Machine-learning estimates, not calculations

crystal  space group  system  functional  remark  result
monoclinic HfO2  P21/c  As on O's site next to interstitial Co  ML-hybrid DFT (HSE06)  shallow levels aren't counted  (2−/−) defect level above the top of the valence band 5.15 eV
SiC  F-43m  vanadium migration by the vacancy mechanism, 3C, on Si's site, paired with a vacancy of Si, charge 0  surrogate DFT (r2SCAN)  -  migration barrier 5 eV